## crystalline Pd3Zr electrode on amorphous ZrO2, with 4.5 O/nm² at the interface
ML-r2SCAN results
remark: a learned potential made the glass
unrelaxed work of separation: 4.13 J/m²

## amorphous Al73Sr14Zr13 oxide
ML-r2SCAN+rVV10 results
remark: a learned potential made the glass
density: 3.65 g/cm³